Output of a DFT surrogate for materials that may not exist (not simulated directly).

## (211) Ni3Pd surface [P4/mmm]
ML-r²SCAN+rVV10 results
surface energy γ: 2.4 J/m²

## (10-14) boron monoarsenide surface [R3m]
ML-DFT-r2SCAN results
surface energy γ: 1.6 J/m²

## (001) Au4MoO4 surface [P2/c]
ML-DFT-PBEsol results
surface energy γ: 0.4 J/m²

## Li2LaGaS4 [I-42m], (110) surface
ML-DFT-r2SCAN results
surface energy γ: 0.6 J/m²

## TaMnGaC [P-3m1], (01-11) surface
ML-DFT-r2SCAN results
surface energy γ: 1.9 J/m²

## (021) BaCaF4 surface [Cmc2_1]
ML-r²SCAN+rVV10 results
surface energy γ: 0.6 J/m²

## (112) Na8As2Te surface [Immm]
ML-DFT-r2SCAN results
surface energy γ: 0.4 J/m²

## (100) TaAlO4 surface [I4_1md]
ML-DFT-r2SCAN results
surface energy γ: 1.1 J/m²

## (001) Ac2Y3Pd2 surface [C2/m]
ML-DFT-r2SCAN results
surface energy γ: 0.8 J/m²

## CaZr11Ac24 [R-3m], (01-11) surface
ML-DFT-r2SCAN results
surface energy γ: 0.8 J/m²

## (101) HfSn15H64 surface [P1]
ML-r²SCAN+rVV10 results
surface energy γ: 0.1 J/m²

## LaZnSi [P63/mmc], (21-30) surface
ML-DFT-r2SCAN results
surface energy γ: 1.2 J/m²